| compound | space group | case | theory | remark | result |
|---|---|---|---|---|---|
| Mn3OF5 | P-1 | - | ML-DFT-r2SCAN | - | bulk modulus B0 105 GPa |
| CdNbPt6Sn | Amm2, no. 38 | (120) surface | ML-DFT-r2SCAN | - | surface energy γ 1.48 J m⁻² |
| ScTa4Pd5 | P4/mmm | - | ML-DFT-r2SCAN | - | Drude plasma frequency 5.59 eV |
| amorphous B25Fe68Ta7 | - | - | ML-DFT-r2SCAN | a learned potential made the glass | gravimetric density 8.39 g/cc |